Y₂Ga₂Sn₂N (I4/mmm); ML-r²SCAN; average interband ε₂ between 800 and 2500 nm: 37
ordered BaSe₀.₅S₀.₅(110) surface (I4₁/amd); ML-r2SCAN+rVV10; isotropic surface stress f (tensile positive): 0.5 N/m